These calculated values have been blurred a little, so none is exact

Calculations on P migration by the interstitial mechanism in La2O3 (P-3m1) (hexagonal, charge -1) with approximate r2SCAN yield a ΔEm for migration in the (0 0 1) plane of 0.83 eV.
Calculations on the (As_Si + Va_Si) complex in α-quartz SiO2 (P3221) with approximate HSE06 (remark: As_Si–v_Si(-3) may not be converged; the host may rearrange around v_Si(-2)) yield a pairing energy (As_Si′ + Va_Si′′ ⇌ (As_Si–Va_Si)′′′, positive if bound) of 2 eV.
Calculations on Ni migration by the vacancy mechanism in CaF2 (Fm-3m) (fluorite-type, on Ca's site, paired with a vacancy of Ca, charge -2, unpaired electrons: 2) with approximate r2SCAN yield a barrier to long-range migration in three dimensions of 1.33 eV.
Calculations on vanadium migration by the interstitial mechanism in SrTiO3 (I4/mcm) (tetragonal, charge +5) with approximate r2SCAN yield a barrier to long-range migration in three dimensions of 2.3 eV.
With approximate HSE06, we obtain for the (In_Ga + N_As) complex in ZB GaAs a pairing energy (neutral defects, positive if bound) of 0.44 eV.
With approximate r2SCAN, we obtain for Ge migration by the vacancy mechanism in CoSi2 (Fm-3m) (fluorite-type, on Si's site, paired with a vacancy of Si) a barrier to long-range migration in three dimensions of 2.05 eV.
Calculations on the (C_B + Si_B) complex in h-BN (P63/mmc) with approximate HSE06 yield a pairing energy (EF at the VBM, positive if bound) of -1.13 eV.
Calculations on C on O's site next to Zr on Al's site in α-Al2O3 (R-3c) with approximate HSE06 yield a (2+/+) defect level below the bottom of the conduction band of 6.22 eV.